These calculated values have been blurred a little, so none is exact.

Entry for an Y_Hf-Y_Hf pair in polar orthorhombic hafnium oxide (#29): approximate hybrid DFT (HSE06) binding energy (neutral defects, positive = bound) = 0.38 eV.
When a Ti_Hf-Sc_Hf pair in ordered Hf0.5Zr0.5O2 (#7, an ordered alloy) is treated with approximate hybrid DFT (HSE06), the binding energy (neutral defects, positive = bound) is 0.15 eV.
Within approximate r2SCAN+rVV10 with HSE06 band edges, the p-type barrier height for P63/mmc Tl(0001) on Pnma SnS(100) (remark: this method failed a lab check: a barrier's change between two metals on one substrate) comes to about 0.68 eV.
Based on approximate hybrid DFT (HSE06), the binding energy (neutral defects, positive = bound) for P on N's site next to interstitial N in wurtzite GaN (P63mc) is estimated at -0.03 eV.
Approximate hybrid DFT (HSE06) puts the binding energy (neutral defects, positive = bound) for a v_Hf-S_O pair in baddeleyite-type hafnium oxide (remark: S_O–v_Hf(0) can rearrange into a lower defect; S_O–v_Hf can rearrange into a lower defect; the host may rearrange around v_Hf(0)) at 6.7 eV.
Evaluating the Em along [0 1 0] for diffusion of interstitial iron in β-gallium oxide (q = +2, unpaired electrons: 4) with approximate DFT (r2SCAN) gives 0.39 eV.
Applied to a S_C-Mg_C pair in diamond (carbon), approximate DFT (r2SCAN) gives the metastable charge-state transition level (-/2-) referenced to the VBM as about 5.01 eV.
Checked the approximate hybrid DFT (HSE06) binding energy (neutral defects, positive = bound) for a v_O-Y_Hf pair in baddeleyite-type hafnium oxide and got 4.0 eV.
[approximate DFT (r2SCAN)] The segregation energy from bulk Si for interstitial O at the Ge/Si(001) interface (1.69×10¹⁴ per cm²) (remark: a nearly equal site gives another shift) is -0.09 eV.
Approximate hybrid DFT (HSE06) segregation energy from bulk Ge for magnesium substituted for germanium or silicon at the interface of Ge grown on Si(111) (1.95×10¹⁴ per cm²): 0.0 eV.
Within the approximate DFT (r2SCAN) approximation, the segregation energy E_seg from the Si0.75Ge0.25 interior for Cu as an interstitial at the interface of Si0.75Ge0.25 on Si(110) (0.6×10¹⁴ per cm²) (remark: the alloy is an ordered stand-in) takes the value -0.07 eV.
For the second variant of the Σ13(320) molybdenum grain boundary with one carbon atom occupying interstitial position 1 and another occupying interstitial position 2, the segregation energy normalised per defect at the approximate DFT (r2SCAN) level of theory is -2.34 eV.
As for N in place of As at the interface of AlAs on GaAs(001) (0.78×10¹⁴ per cm²), the change in the band offsets of AlAs relative to GaAs with approximate DFT (r2SCAN) comes out at 0.0 eV.
Method: approximate r2SCAN+rVV10 with HSE06 band edges; property: conduction band offset ΔEc (positive if lower in the substrate); structure: K2Te(110) covered by MgAl2O4(110); value: 2.4 eV.
The approximate DFT (r2SCAN) number for the energy for Si-site substitution in the Si0.75Ge0.25 interior with respect to the main interfacial site of Te in place of Ge or Si at the interface of Si0.75Ge0.25 on Si(110) (1.19×10¹⁴ per cm²) (remark: the alloy is an ordered stand-in) is about 0.12 eV.
Q: What is the approximate r2SCAN (VASP, on a learned potential's structure, cutoff ev: 450, mesh ang: 32, semicore: True) segregation energy normalised per defect for Ru (10-14) GB structure 2 with C_i at site 1? A: -1.97 eV.
